# A fitted model's guesses

Calculations on BiSnSe2Br in No. 62 with ML-r2SCAN+rVV10 and PBEsol+U yield a reflectance in the transparent region below the gap of 0.32.
With ML-HSE06 hybrid DFT, we obtain for Dy4Bi3Te in No. 139 a reflectance in the transparent region below the gap of 0.31.
Calculations on WGeBrN3 in No. 156 with ML-r2SCAN and r2SCAN+rVV10 yield a reflectance in the transparent region below the gap of 0.19.
With ML-HSE06 hybrid DFT, we obtain for SbBi3Cd3TiO12 in No. 146 a reflectance in the transparent region below the gap of 0.15.
Calculations on TlAu(ClO3)4 in No. 5 with ML-r2SCAN meta-GGA yield a reflectance in the transparent region below the gap of 0.08.
With ML-r2SCAN meta-GGA, we obtain for BaAlSiO4F in No. 15 a reflectance in the transparent region below the gap of 0.061.
With ML-HSE06 hybrid DFT, we obtain for RhCa(Se2)2 in No. 2 a reflectance in the transparent region below the gap of 0.26.
Calculations on HfW2O8 (hafnium tungstate) in No. 31 with ML-r2SCAN meta-GGA yield a reflectance in the transparent region below the gap of 0.08.
With ML-r2SCAN+rVV10 and PBEsol, we obtain for BaGdInSe3 in No. 63 a reflectance in the transparent region below the gap of 0.24.
Calculations on La2O2(SiN2) in P-3m1 with ML-HSE06 hybrid DFT yield a reflectance in the transparent region below the gap of 0.14.
With ML-r2SCAN+rVV10 and PBEsol+U, we obtain for Ca2MnAs2 in No. 1 a reflectance in the transparent region below the gap of 0.27.
Calculations on Tl8USe6 in No. 148 with ML-HSE06 hybrid DFT yield a reflectance in the transparent region below the gap of 0.26.
With ML-HSE06 hybrid DFT, we obtain for Pb2NiWO6 (lead nickel tungstate) in No. 12 a reflectance in the transparent region below the gap of 0.18.
Calculations on Ag2HgSiTe2S2 in No. 5 with ML-r2SCAN and r2SCAN+rVV10 yield a reflectance in the transparent region below the gap of 0.25.
With ML-r2SCAN and r2SCAN+rVV10, we obtain for Ag4HfTe4 in No. 121 a reflectance in the transparent region below the gap of 0.23.
With ML-r2SCAN meta-GGA, we obtain for Li4Hg2O3 in No. 12 a reflectance in the transparent region below the gap of 0.15.